Surrogate-model predictions

film of LaMg2(111) on ZrB12(111); ML-r²SCAN+rVV10; work of interfacial separation 4.58 J/m2